Task: estimate the ML-r²SCAN shifted to the HSE06 gap result for LaMoN$_{3}$ in Ama2.
Answer: n$_{c}$(589 nm) 3.00